## a-Ta–Ti–O (27.6 at.% Ta, 1.1 at.% Ti and 71.3 at.% O)
ML-r2SCAN with HSE06's shift results
remark: a learned potential made the glass; this method failed a lab check
predicted Tauc gap: 4.60 eV

## a-Si–Al–O–N (30.7 at.% Si, 11.4 at.% Al, 16.8 at.% O and 41.1 at.% N)
ML-r2SCAN with HSE06's shift results
remark: a learned potential made the glass; this method failed a lab check
predicted Tauc gap: 4.85 eV

## a-AsPTe (atomic ratio As:P:Te = 8:9:83)
ML-r2SCAN with HSE06's shift results
remark: a learned potential made the glass; this method failed a lab check
predicted Tauc gap: 0.50 eV

## amorphous Ba74Ni15B11 oxide
ML-r2SCAN with HSE06's shift results
remark: a learned potential made the glass; this method failed a lab check
predicted Tauc gap: 3.65 eV

## a-Zr–Y–O–N (24.5 at.% Zr, 15.7 at.% Y, 34.7 at.% O and 25.1 at.% N)
ML-r2SCAN with HSE06's shift results
remark: a learned potential made the glass; this method failed a lab check
predicted Tauc gap: 3.20 eV

## amorphous Si49Al42P9 oxide
ML-r2SCAN with HSE06's shift results
remark: a learned potential made the glass; this method failed a lab check
predicted Tauc gap: 6.61 eV

## amorphous La78Al13Mo5Ti4 oxide
ML-r2SCAN with HSE06's shift results
remark: a learned potential made the glass; this method failed a lab check
predicted Tauc gap: 4.29 eV

## a-GeSiSe (atomic ratio Ge:Si:Se = 26:9:65)
ML-r2SCAN with HSE06's shift results
remark: a learned potential made the glass; this method failed a lab check
predicted Tauc gap: 1.56 eV

## amorphous Si95Ti5 oxynitride with 51% N
ML-r2SCAN with HSE06's shift results
remark: a learned potential made the glass; this method failed a lab check
predicted Tauc gap: 3.70 eV

## a-Si–B–P–O (23.8 at.% Si, 5.4 at.% B, 4.4 at.% P and 66.5 at.% O)
ML-r2SCAN with HSE06's shift results
remark: a learned potential made the glass; this method failed a lab check
predicted Tauc gap: 8.00 eV

## amorphous La49Hf45Mg6 oxide
ML-r2SCAN with HSE06's shift results
remark: a learned potential made the glass; this method failed a lab check
predicted Tauc gap: 5.41 eV

## a-SnAsTe (atomic ratio Sn:As:Te = 5:10:85)
ML-r2SCAN with HSE06's shift results
remark: a learned potential made the glass; this method failed a lab check
predicted Tauc gap: 0.41 eV

## a-GeSiSe (atomic ratio Ge:Si:Se = 21:5:74)
ML-r2SCAN with HSE06's shift results
remark: a learned potential made the glass; this method failed a lab check
predicted Tauc gap: 1.74 eV

## a-Ta–Hf–O (17.6 at.% Ta, 12.8 at.% Hf and 69.6 at.% O)
ML-r2SCAN with HSE06's shift results
remark: a learned potential made the glass; this method failed a lab check
predicted Tauc gap: 4.79 eV

## a-HfInAgSe (atomic ratio Hf:In:Ag:Se = 25:17:17:41)
ML-r2SCAN with HSE06's shift results
remark: a learned potential made the glass; this method failed a lab check
predicted Tauc gap: 1.57 eV

## a-InSeS (atomic ratio In:Se:S = 8:58:34)
ML-r2SCAN with HSE06's shift results
remark: a learned potential made the glass; this method failed a lab check
predicted Tauc gap: 1.55 eV